## Ag₀.₅K₀.₅NbO₃/LaSc₀.₅Al₀.₅O₃ heterojunction on a (001) La₀.₅Y₀.₅ScO₃ substrate
an ML model of a dielectric-dependent hybrid + SOC results
remark: this method failed a lab check
ΔEc (LaAl₀.₅Sc₀.₅O₃ relative to K₀.₅Ag₀.₅NbO₃): 3.18 eV

## cubic ZnO (210) surface [Fm3̄m], from the bulk band edges
ML-r2SCAN meta-GGA results
VBM depth below vacuum: 5.53 eV